tetragonal In$_{14}$Ag$_{7}$Bi$_{2}$Pd (space group I4$_{1}$/amd) / ML-r2SCAN / F$_{vib}$ including zero-point energy at 298 K -73 meV per atom
V7Cd3Te13S (space group I4mm) / ML-r2SCAN+rVV10 / F$_{vib}$ including zero-point energy at 298 K -41 meV per atom
monoclinic Ta$_{10}$Si$_{6}$C (space group P2) / ML-r2SCAN / F$_{vib}$ including zero-point energy at 298 K 4 meV per atom
tetragonal MgGaCrO$_{4}$ (space group P4$_{1}$22) / ML-r2SCAN+U / F$_{vib}$ including zero-point energy at 298 K 60 meV per atom
orthorhombic CaLi$_{2}$SnS$_{4}$ (space group I222) / ML-r2SCAN / F$_{vib}$ including zero-point energy at 298 K -6 meV per atom
monoclinic strontium superoxide (space group P2$_{1}$/c) / ML-r2SCAN / F$_{vib}$ including zero-point energy at 298 K 9 meV per atom
Ba6Zr3W8Se23S14 (space group P21/m) / ML-r2SCAN+rVV10 / F$_{vib}$ including zero-point energy at 298 K -28 meV per atom
HfCdP2 (space group P3m1) / ML-r2SCAN / F$_{vib}$ including zero-point energy at 298 K -21 meV per atom
trigonal LiThAgAs$_{2}$ (space group P3m1) / ML-r2SCAN+rVV10 / F$_{vib}$ including zero-point energy at 298 K -31 meV per atom
Cu2Pd3O8 (space group Cmmm) / ML-r2SCAN+U / F$_{vib}$ including zero-point energy at 298 K 48 meV per atom
triclinic MgGeSbS$_{4}$ (space group P1) / ML-r2SCAN / F$_{vib}$ including zero-point energy at 298 K -12 meV per atom
Sr3Ga6Te2Se4S6 (space group Cccm) / ML-r2SCAN+rVV10 / F$_{vib}$ including zero-point energy at 298 K -26 meV per atom
cubic erbium antimonide (space group Fm$\bar{3}$m) / ML-r2SCAN+rVV10 / F$_{vib}$ including zero-point energy at 298 K -52 meV per atom
trigonal DyYO$_{2}$S (space group P3m1) / ML-r2SCAN / F$_{vib}$ including zero-point energy at 298 K 20 meV per atom
orthorhombic Nd$_{3}$Cr$_{4}$InB$_{2}$S$_{15}$ (space group Amm2) / ML-r2SCAN / F$_{vib}$ including zero-point energy at 298 K 10 meV per atom
monoclinic Sn$_{4}$Te$_{8}$Se$_{27}$ (space group P2) / ML-r2SCAN+rVV10 / F$_{vib}$ including zero-point energy at 298 K -53 meV per atom